Properties predicted by machine learning for known or invented materials (not simulated directly)

ML-r2SCAN gives FePt2Au6 (P4mm) an elastic constant (C33) of 196 GPa.

ML-r2SCAN predicts that AlTiGa6 (P4/mmm) has an elastic constant (C33) of 132 GPa.

ML-r2SCAN gives SrNiSi3 (I4mm) an elastic constant (C33) of 179 GPa.

ML-r2SCAN gives SrNaRh6B4 (Pmmm) an elastic constant (C33) of 350 GPa.

ML-r2SCAN gives Ca2SrO3 (Imm2) an elastic constant (C33) of 158 GPa.

ML-r2SCAN gives Mo3S2(BS4) (Cmc21) an elastic constant (C33) of 169 GPa.

ML-r2SCAN+rVV10 gives Hf2TeY8 (I422) an elastic constant (C33) of 86 GPa.

ML-r2SCAN gives MgHfMn2 (Pmc21) an elastic constant (C33) of 138 GPa.

ML-r2SCAN predicts that ScZn11Ga (C2/m) has an elastic constant (C33) of 167 GPa.

ML-r2SCAN gives Sc2CoPtC (P4/mmm) an elastic constant (C33) of 375 GPa.

ML-r2SCAN gives GdSc12Ga6O4 (P-31m) an elastic constant (C33) of 171 GPa.

ML-r2SCAN predicts that LaGaSeO6 (P-31c) has an elastic constant (C33) of 200 GPa.